ML estimates for possibly hypothetical materials (not first-principles results).

Calculations on K3TeO3(PO4) (space group #12) with ML-r2SCAN yield an average sound velocity of 2.63 km s⁻¹.
Calculations on Tb3CuO6 (space group #65) with ML-HSE06, on the structure from r2SCAN+U, of the electrons alone, at long wavelengths yield a birefringence Δn of 0.315.
Calculations on Ba2BiWO6 (space group #139) with ML-r2SCAN+U shifted to the HSE06 gap yield a direct absorption onset at α = 1 μm⁻¹ of 1.80 eV.
With ML-r2SCAN, we obtain for IrGa4 (space group #229) a reflectivity at 650 nm of 42.9 %.